# Machine-learning estimates for possibly hypothetical materials (not first-principles results)

amorphous Si17.7Al17.3Nb1.1O64 was studied in ML-r2SCAN+rVV10 (remark: a learned potential made the glass), where its density equals 2.66 g cm⁻³.
Within ML-r2SCAN meta-GGA, the (100) surface of Ca2LaNbO6 in P21/c is found to have a surface energy of 0.98 J m-2.
the Pd3Sn (100)/KDyS2 (10-14) contact was studied in ML-r2SCAN+rVV10 with HSE06 band edges (remark: this method failed a lab check; 4f levels left out), where its Schottky barrier Φn equals 1.11 eV.
beryllium (10-11) on top of 6H silicon carbide (10-10) was studied in ML-r2SCAN+rVV10 (remark: this method failed a lab check), where its work of separation W_sep equals 3.41 J m-2.
Within ML-HSE06 + spin-orbit coupling, Ge0.9375Sn0.0625/Si0.78125Ge0.09375Sn0.125 on Si0.28125Ge0.71875(110) (remark: this method failed a lab check) is found to have a conduction-band offset (Si0.78125Ge0.09375Sn0.125 minus Ge0.9375Sn0.0625) of -0.17 eV.
In incorporated on the Sn sublattice (InSn) in Ag2BeSnS4 in I-4 was studied in ML-HSE06 hybrid DFT (remark: further charges may be stable), where its (0/+) defect level above the top of the valence band equals 0.03 eV.
BaHfP2 in R-3m was studied in ML-r2SCAN+rVV10, where its bulk elastic modulus equals 80 GPa.
Within ML-r2SCAN meta-GGA, YBiGa2O6(130) surface in Imm2 (from the bulk band edges) is found to have an IP of 6.21 eV.
Hg in Pt at 900 K was studied in ML-r2SCAN meta-GGA, where its ΔG_seg at grain boundaries equals -0.31 eV.
Within ML-r2SCAN+rVV10 with HSE06 band edges, a lithium oxide (111)/Cu2SiSe3 (010) heterostructure is found to have a valence-band offset (Li2O minus Cu2SiSe3) of -1.04 eV.
amorphous Ge16.4In9.4Sn9.1O65.1 was studied in ML-r2SCAN+rVV10 (remark: a learned potential made the glass), where its ΔE_form equals -1.74 eV atom⁻¹.
Within ML-r2SCAN+rVV10, Ga4GeAs2Po in I-42m is found to have a direction-averaged phonon thermal conductivity of the isotopically pure crystal at room temperature from the Boltzmann transport equation with r2SCAN of 12.8 W/(m K).
Within an ML model of a calculation of effective masses (r2SCAN on HSE06's structure, without spin-orbit coupling), ZnCdCuB2O6 in P21 is found to have a ⟨mh*⟩ of 7.4 m₀.
Within ML-r2SCAN meta-GGA, Ca2CSb in P63/mmc is found to have a plasma frequency of 3.90 eV.
the Y2In–silicon (110) interface, with segregated Mo was studied in ML-r2SCAN with HSE06 band edges (remark: this method failed a lab check), where its Schottky barrier Φn equals 0.37 eV.
amorphous Fe64Y36 oxide was studied in ML-r2SCAN+rVV10 (remark: a learned potential made the glass), where its ΔE_form equals -2.81 eV atom⁻¹.
N incorporated on the O sublattice (NO) in magnesium oxide in P3m1 (Δμ at the growth limit of lowest defect ΔHf) was studied in ML-r2SCAN with HSE06 band edges (remark: further charges may be stable), where its formation energy for EF in the middle of the band gap equals 1.98 eV.
Within ML-r2SCAN+rVV10, Cd2AlSbSe2 in P-1 (at 300 K) is found to have an isotope-pure lattice thermal conductivity (LTC) of 2.50 W/(m K).
Within ML-r2SCAN+rVV10 with HSE06 band edges, Os(0001) on GeO2(101) (rutile structure) is found to have a Schottky barrier Φn of 1.03 eV.
a largely disordered NbPt gate on amorphous hafnium oxide, interfacial oxygen 4.5 nm⁻² was studied in ML-r2SCAN meta-GGA (remark: a learned potential made the glass; this method failed a lab check), where its effective work function (EWF) equals 4.40 eV.
the interface between cadmium (0001) and zinc gallate (001) was studied in ML-r2SCAN+rVV10 (remark: this method failed a lab check), where its work of separation W_sep equals 0.76 J m-2.
Within ML-r2SCAN meta-GGA, Cs4Hg3MgIn2Al2S12 in C2 is found to have a direction-averaged phonon thermal conductivity of the isotopically pure crystal at room temperature from the Boltzmann transport equation with r2SCAN of 0.42 W/(m K).
Within ML-r2SCAN meta-GGA, Zr2Ti2Pd2O9F2(10-10) surface in P63/mmc (from the bulk band edges) is found to have an IP of 5.89 eV.
the Mg0.0625Cd0.9375Se/InP0.8125As0.1875 heterojunction on a (001) GaSb substrate was studied in ML-HSE06 + spin-orbit coupling (remark: this method failed a lab check), where its valence-band offset (Cd0.9375Mg0.0625Se minus InAs0.1875P0.8125) equals -0.61 eV.